Surrogate-model predictions

ML-predicted HSE06 hybrid DFT predicts that the O self-interstitial neighboring B replacing Hf in baddeleyite-type hafnium dioxide (remark: shallow levels aren't counted) has a (2+/1+) CTL above the VBM of 0.55 eV.